ML estimates for materials that may not exist (not first-principles results):

compound, theory, remark, ΔEc (SrZr₀.₂₅Ge₀.₇₅O₃ relative to PbSnO₃) [eV]
"PbSnO₃/SrZrₓGe₁₋ₓO₃ (x = 0.25) heterostructure, coherently strained to (001)-oriented PbSnO₃", an ML model of a dielectric-dependent hybrid + spin-orbit coupling, this method failed a lab check, 0.52